Properties predicted by machine learning for known or invented materials

ML-r2SCAN+rVV10 run on Cs5AsBi2P (P21/c, No. 14) finished: direction-averaged phonon thermal conductivity of the isotopically pure crystal at room temperature from the Boltzmann transport equation with r2SCAN = 0.263 W/(m·K)
ML-r2SCAN meta-GGA run on barium magnesium zinc fluoride BaMgZn2F8 (P-1, No. 2), at 300 K finished: isotopically pure lattice thermal conductivity = 1.40 W/(m·K)